Task: estimate the ML-r²SCAN result for a (110) slab of MoCrIr6 (P4/mmm, no. 123).
Answer: surface energy σ 3.11 J m-2